# Properties predicted by machine learning for real and hypothetical materials (not simulated directly)

We ran ML-r2SCAN+rVV10 on SrCdSb2 [No. 139] and found that its interband part of Im ε(ω) at a photon energy of 1.25 eV is 3.9.
We ran ML-r²SCAN on La3In6Cu3Ag4Pd2 [No. 166] and found that its interband part of Im ε(ω) at a photon energy of 1.25 eV is 23.
We ran ML-r²SCAN on Ti3Nb3Ge2Si [P-62m] and found that its interband part of Im ε(ω) at a photon energy of 1.25 eV is 39.
We ran ML-r²SCAN on V16Si9Ge3C4 [P1] and found that its interband part of Im ε(ω) at a photon energy of 1.25 eV is 31.
We ran ML-r2SCAN+rVV10 on PdAu2Bi4 [C2/m] and found that its interband part of Im ε(ω) at a photon energy of 1.25 eV is 41.
When Y8Sn7Ge8B [C2/m] is calculated with ML-r²SCAN, the interband part of Im ε(ω) at a photon energy of 1.25 eV is 33.
When Ba2SnP2 [Cmce] is calculated with ML-r²SCAN, the interband part of Im ε(ω) at a photon energy of 1.25 eV is 4.5.
We ran ML-r²SCAN on NbZr2S [No. 63] and found that its interband part of Im ε(ω) at a photon energy of 1.25 eV is 32.
We ran ML-r²SCAN on Sc4Rh2PdAu [No. 166] and found that its interband part of Im ε(ω) at a photon energy of 1.25 eV is 9.
We ran ML-r²SCAN on Y4NS3 [Cmmm] and found that its interband part of Im ε(ω) at a photon energy of 1.25 eV is 15.
We ran ML-r²SCAN on Mg2SiZn [No. 38] and found that its interband part of Im ε(ω) at a photon energy of 1.25 eV is 10.
When Sr3In [P63/mmc] is calculated with ML-r²SCAN, the interband part of Im ε(ω) at a photon energy of 1.25 eV is 23.
We ran ML-r²SCAN on Ti5Ga2C3 [R-3m] and found that its interband part of Im ε(ω) at a photon energy of 1.25 eV is 21.
When WRu6Al5 [No. 65] is calculated with ML-r²SCAN, the interband part of Im ε(ω) at a photon energy of 1.25 eV is 11.
When LaY2CoRh2 [No. 156] is calculated with ML-r²SCAN, the interband part of Im ε(ω) at a photon energy of 1.25 eV is 31.
When ZrMn2P2 [No. 139] is calculated with ML-r²SCAN, the interband part of Im ε(ω) at a photon energy of 1.25 eV is 29.
We ran ML-r²SCAN on SrSc3Al4Ga2Pd2Pt6 [No. 225] and found that its interband part of Im ε(ω) at a photon energy of 1.25 eV is 23.
When Mn4CuIn3 [I4/m] is calculated with ML-r²SCAN, the interband part of Im ε(ω) at a photon energy of 1.25 eV is 26.
We ran ML-r2SCAN+U on Ba2ZnHfO6 [No. 225] and found that its interband part of Im ε(ω) at a photon energy of 1.25 eV is 2.7.
We ran ML-r²SCAN on Sc4Pd5Pt [No. 123] and found that its interband part of Im ε(ω) at a photon energy of 1.25 eV is 17.
We ran ML-r²SCAN on La2Cu4InAl3 [P-4m2] and found that its interband part of Im ε(ω) at a photon energy of 1.25 eV is 19.
When Hf2Zr4Co9Sn3 [No. 3] is calculated with ML-r²SCAN, the interband part of Im ε(ω) at a photon energy of 1.25 eV is 21.
When PtTeS [No. 29] is calculated with ML-r²SCAN, the interband part of Im ε(ω) at a photon energy of 1.25 eV is 19.
We ran ML-r²SCAN on CaRhPdGe2 [No. 119] and found that its interband part of Im ε(ω) at a photon energy of 1.25 eV is 21.